Estimates, from a fitted model

For each compound: ML-estimated elastic constant C33 [GPa]; ML-estimated formation enthalpy [eV atom⁻¹]
In1 S4 Sb1 = 42.5, -0.40
Mo3C2 = 507, -0.15
As1 Rh1 Se4 = 68, -0.35
B10 Dy3 Gd29 Sn4 = 97, -0.41
B2 Ho1 Ni2 Si1 = 290, -0.64
Sc₀.₉₅Y₀.₀₅ = 102, -0.14
Hf1 Pt1 Ti1 = 251, -0.86
Al₀.₄₄Sc₀.₅₆N = 366, -1.87